All results below come from a machine-learned surrogate that estimates what the named method would give; none is a calculation or measurement. Some random noise has been added.

If estimated HSE06 hybrid DFT is used for a vacancy of O next to interstitial Au in InGaZnO4 (P2/m, an ordered alloy), the resulting binding energy (positive if they attract) (between neutral defects) is about 3.6 eV.
We consider a film of Ru(0001) on YVO4(100) (zircon structure) with 11.2 atoms of silicon per square nanometre at the interface (remark: not checked against measurements), for which the estimated r2SCAN meta-GGA work of separation (relaxed, with the impurity staying on whichever surface gives the lower energy) is 0.8 J m⁻².
If estimated r2SCAN meta-GGA is used for a layer of Zn(0001) on a substrate of TaB(111) (CrB structure) with boron at an areal density of 8.6 nm^-2 sandwiched between them (remark: not checked against measurements), the resulting relaxed work of adhesion is about 1.9 J m⁻².
What does estimated HSE06 hybrid DFT give for the association energy for neutral defects (positive if bound) of La on In's site next to P on O's site in bixbyite In2O3 (Ia-3)? -0.16 eV.
For a system consisting of Cr(110) in contact with Na2O(111) (antifluorite structure) across an interface containing 5.8 atoms of oxygen per square nanometre (remark: this method failed a lab check: a work of adhesion's change between two substrates), the estimated r2SCAN+rVV10 relaxed adhesion energy (work per area to split the interface, minimized over which surface keeps the impurity) is 0.3 J m⁻².
[estimated r2SCAN meta-GGA] The dopant segregation energy for the VSi2/Ge(111) heterointerface hosting one tungsten atom in an interstitial position (remark: an idealized interface) is about -4.03 eV.
Next is the Zr5Ge3/Si(100) interface with a single hafnium interstitial (remark: an idealized interface), where estimated r2SCAN meta-GGA puts the bulk-to-interface segregation energy at -3.5 eV.
In estimated r2SCAN meta-GGA, the segregation energy (energy change on moving the dopant from inside the semiconductor to its most stable interface site) associated with one niobium atom in an interstitial position at the interface that Si(111) forms with PdTe (remark: an idealized interface) is -2.0 eV.
We report the estimated r2SCAN meta-GGA segregation energy (dopant energy at the best interface site minus that inside the semiconductor) for interstitial ruthenium at the interface of CoSi on Si(111) (remark: an idealized interface) as -2.7 eV.
